Estimated by a model fitted to DFT

When vacancy-assisted I on O sites (with V_O) carrying total charge +1 in HfO2 (polar orthorhombic) is calculated with ML-estimated r2SCAN, the kinetic barrier to long-range diffusion is 2.9 eV.